amorphous Hf76Si17Ge7 oxide
functional: ML-r2SCAN with HSE06's shift
remark: a learned potential made the glass; this method failed a lab check
estimated Tauc optical gap: 5.57 eV

Ta–Si–O glass (22.2 at.% Ta, 7.4 at.% Si and 70.4 at.% O)
functional: ML-r2SCAN with HSE06's shift
remark: a learned potential made the glass; this method failed a lab check
estimated Tauc optical gap: 4.85 eV

amorphous As25Sn5Te70
functional: ML-r2SCAN with HSE06's shift
remark: a learned potential made the glass; this method failed a lab check
estimated Tauc optical gap: 0.53 eV

GeAsTe glass (atomic ratio Ge:As:Te = 48:21:31)
functional: ML-r2SCAN with HSE06's shift
remark: a learned potential made the glass; this method failed a lab check
estimated Tauc optical gap: 0.37 eV

Zr–Si–O glass (28.3 at.% Zr, 5 at.% Si and 66.7 at.% O)
functional: ML-r2SCAN with HSE06's shift
remark: a learned potential made the glass; this method failed a lab check
estimated Tauc optical gap: 5.19 eV

Zr–Ta–Hf–O glass (27.1 at.% Zr, 3.9 at.% Ta, 1.6 at.% Hf and 67.3 at.% O)
functional: ML-r2SCAN with HSE06's shift
remark: a learned potential made the glass; this method failed a lab check
estimated Tauc optical gap: 4.95 eV

amorphous Al66Y17P9Si8 oxide
functional: ML-r2SCAN with HSE06's shift
remark: a learned potential made the glass; this method failed a lab check
estimated Tauc optical gap: 6.19 eV

Te–Hf–Al–O glass (20.1 at.% Te, 12.4 at.% Hf, 1 at.% Al and 66.5 at.% O)
functional: ML-r2SCAN with HSE06's shift
remark: a learned potential made the glass; this method failed a lab check
estimated Tauc optical gap: 3.80 eV